Output of a DFT surrogate for materials that may not exist (not simulated directly):

With ML-r2SCAN+rVV10, we obtain for tetragonal Ba3SnTe5 [I4/mcm] an elastic anisotropy (universal index) of 0.31. Calculations on triclinic RaNiLaBiO6 [P-1] with ML-r2SCAN meta-GGA yield an elastic anisotropy (universal index) of 0.209.